Values estimated by a neural network (not calculations).

crystal; symmetry; functional; result
NiCuSb2; No. 164; ML-r²SCAN, from the Fermi surface; mean plasma frequency 6.3 eV
LaScPt2Zn; No. 119; ML-r²SCAN; plasma frequency 3.9 eV
Y2IrPdAl4; No. 38; ML-r²SCAN; plasma frequency 4.0 eV
MgNiPbN; No. 129; ML-r²SCAN; plasma frequency 4.6 eV
ZrVGe2; No. 71; ML-r²SCAN; plasma frequency 2.3 eV
La2In2SnAu; No. 10; ML-r²SCAN; plasma frequency 2.7 eV
Fe2PdAg; P2/c; ML-r²SCAN; plasma frequency 5.9 eV
Zr3Ag; No. 166; ML-r²SCAN; plasma frequency 3.4 eV
Ti4CuGa5; No. 83; ML-r²SCAN; plasma frequency 3.2 eV
PaMn3Te2S4; P-3m1; ML-r²SCAN+rVV10; plasma frequency 1.5 eV
NbRh2Pt; No. 6; ML-r²SCAN; plasma frequency 3.9 eV
Ba2AgCu; I-42m; ML-r²SCAN; plasma frequency 2.7 eV